At the ML-HSE06 level, Mn substituting for Sb (Mn_Sb) in Al3Sr3Ge2SbO14 in P321 (remark: further charges may be stable) shows an acceptor ionization energy (−1/0) of 0.97 eV.
At the ML-r²SCAN level, LiSc5S8 in I-4 shows a static εr of 27.1.
At the ML-r²SCAN level, PdSn7Zn8Nd4 in P3m1 (remark: 4f levels left out) shows a predicted band gap of 0.00 eV.
According to ML-r²SCAN+rVV10, amorphous Ta50Si25Zr25 oxide (remark: a learned potential made the glass) has a formation energy E_f of -3.14 eV atom⁻¹.
At the ML-r²SCAN with HSE06 band edges level, Ir substituting for In (Ir_In) in VInO4 in P2/c (growth conditions giving the lowest defect formation energy) (remark: further charges may be stable) shows a defect formation energy E^f for a mid-gap Fermi level of 0.07 eV.
At the ML-r²SCAN level, In2MgGeN4 in P63/m shows an E_f of -0.30 eV atom⁻¹.
According to ML-r²SCAN+rVV10 with HSE06 band edges, monolayer ZrS2 on ZrSiTe (remark: this method failed a lab check) has an n-type Schottky barrier of 0.29 eV.
At the ML-r²SCAN+rVV10 level, Ta6Mo in R-3 shows a G-modulus of 70 GPa.
At the ML-r²SCAN+rVV10 level, I4/mmm Sr3Ti2O7(001) on R-3m RbSmS2(10-14) (remark: this method failed a lab check) shows an interfacial work of separation of 0.87 J m⁻².
At the ML-r²SCAN level, the (001) surface plane of CuTaLaSi in P4/nmm shows a work function φ of 2.25 eV.
At the ML-r²SCAN+rVV10 level, rhombohedral MoB2(10-11) covered by cubic BaO(100), lattice match 2 (remark: this method failed a lab check) shows an interfacial work of separation of 1.48 J m⁻².
According to ML-r²SCAN+rVV10, La3TlN in Pm-3m has a plasma energy ħω_p of 3.20 eV.
According to ML-r²SCAN+rVV10, Cu3Au(111) on Si3N4(0001) (β-silicon nitride structure) (remark: this method failed a lab check) has an interfacial work of separation of 1.56 J m⁻².
According to ML-r²SCAN+rVV10 with HSE06 band edges, P63/mmc InGaO3(10-10) on Imma Zn2SnO4(010) [spinel (110)] has an Ev(InGaO3) - Ev(Zn2SnO4) of -0.55 eV.
At the ML-r²SCAN level, ZnMg2Lu3YO9 in Ia-3 (remark: without LO-TO splitting) shows a highest optical phonon frequency at Γ of 627 cm-1.
At the ML-r²SCAN+U level, Mo3Zr2HfEu6O18 in P21/c shows a mh* of 24.3 m_0.